Estimates from a network trained on simulations

At the ML-r2SCAN and HSE06 level, BaSr2ZnO4 (Cmcm) shows a static dielectric constant of 17.0. At the ML-r2SCAN meta-GGA level, WO2(TeO3) (Cc) shows a static dielectric constant of 27.4.